## Tl3Cr3Co2PbCl18 (P-1)
ML-r2SCAN+U results
shear modulus: 10.1 GPa